Machine-learning estimates, not calculations

estimated r2SCAN+rVV10 gives Ir (110) [Fm-3m] with a ZrGe (001) [Pnma] overlayer a work of separation of 4.2 J m⁻². estimated r2SCAN+rVV10 predicts that ZrCoBi (100) [F-43m] with a ZrIr₃ (100) [Pm-3m] overlayer (remark: this method failed a lab check: work of separation) has a work of separation of 3.9 J m⁻².